These calculated values have been blurred a little, so none is exact

formula, symmetry, case, theory, remark, result
quartz (SiO2), P3221, complex of the oxygen vacancy and a vacant oxygen site, approximate HSE06, v_O–v_O(+4) may not be converged, fixed-charge binding energy (q = +4) 0.42 eV
monoclinic HfO2, -, W in place of one Hf atom beside S in place of one O atom, approximate HSE06, some electrons of S_O–W_Hf(-3) may be the host's own; some electrons of W_Hf(-3) may be the host's own; a level of S_O–W_Hf may be missing, binding energy (positive if they attract) (S_O(0) + W_Hf(-3) → S_O–W_Hf(-3)) 1.19 eV
β-Ga2O3, -, Be on Ga's site next to In on Ga's site, approximate HSE06, -, binding energy (positive if they attract) (Be_Ga(+1) + In_Ga(0) → Be_Ga–In_Ga(+1)) -0.39 eV
zinc-blende GaAs, -, B on Ga's site next to B on Ga's site, approximate HSE06, -, binding energy of the neutral pair -0.07 eV
rutile SnO2, P42/mnm, substitutional tantalum on the tin sublattice paired with substitutional zinc on the tin sublattice, approximate HSE06, -, E_B (neutral) 2.87 eV
4H-SiC, -, complex of a carbon atom occupying a silicon site and an O_i interstitial, approximate HSE06, C_Si–O_i(+1) can rearrange into a lower defect; C_Si–O_i can rearrange into a lower defect, binding energy for C_Si(0) + O_i(+1) → C_Si–O_i(+1) 1.69 eV
hexagonal GaN, -, one Sn atom in place of a host Ga atom and the C_N substitutional defect side by side, approximate HSE06, -, Fermi-level-dependent binding energy at the conduction band's bottom 0.91 eV
c-Si, -, complex of substitutional S on the Si sublattice and a Ni_i interstitial, approximate HSE06, S_Si–Ni_i(-1) has rearranged away from the named sites, energy gain upon S_Si(0) + Ni_i(0) + e⁻ → S_Si–Ni_i(-1) 0.32 eV